compound & space group & functional & remark & result \\
\hline
TmRh5Ga3 & Pnma & ML-r²SCAN & - & formation energy -0.8 eV/atom \\
La2YGaO6 & P2_1/c & ML-r2SCAN, without spin-orbit coupling, over all directions & - & electron effective mass 2.3 m_e \\
ScMgRhPt & F-43m & ML-r²SCAN & - & shear modulus 47 GPa \\
InxGa1−xSb (x = 0.1875)/Hg0.125Cd0.3125Mg0.5625Se heterojunction (substrate: In0.25Al0.75Sb(001)) & - & ML-HSE06+SOC & this method failed a lab check & electron barrier from the first layer into the second 0.0 eV \\